None of the values below was calculated or measured; each is a machine-learned estimate of what the named method would yield. Some random noise has been added.

The neutral-pair binding energy (positive when the pair is more stable than its separate neutral parts) that ML-HSE06 assigns to S at an interstitial site as a nearest neighbour of interstitial F in germanium is 1.23 eV.
The ML-HSE06 functional places the pair stabilization energy (energy saved by combining two neutral defects into a neutral complex) for a defect pair in quartz-type GeO2 with an interstitial Hf atom next to an extra Ag atom between lattice sites at -0.3 eV.
Within the ML-HSE06 approximation, the pairwise binding energy for a complex of Ta substituting for B and substitutional Sb on the B site at nearest-neighbour separation in BN (F-43m) (remark: all defects neutral) takes the value -0.3 eV.
Using ML-HSE06, we find that the neutral-interstitial binding energy for the Ag_i defect bound to a dopant-vacancy complex of composition Ga3V in Si is 3.43 eV.
Next is the nearest-neighbour pair of Cd occupying one Si site and Mg at a site normally held by Si in SiGe, ordered as zinc blende (the real alloy is random), where ML-HSE06 puts the neutral-state binding energy at about 0.5 eV.
The predicted stepwise interstitial binding energy for an extra vanadium atom between lattice sites added to a vacancy whose nearest neighbours include two Zn in Si (remark: all defects neutral), using ML-HSE06, is 2.1 eV.
For an interface between RhGe and Si(001) containing one Sb atom in place of a host Si atom (remark: an idealized interface), we find the ML-r2SCAN segregation energy to be -1.30 eV.
Result for Cu3Au(111) in contact with fluorite-type CaF2(111) across an interface containing Cl at a coverage of 1/2 ML (remark: not checked against measurements), ML-r2SCAN level, work of separation (relaxed separated slabs minus the joined interface, per unit area, with the impurity on its preferred side): 0.1 J/m2.
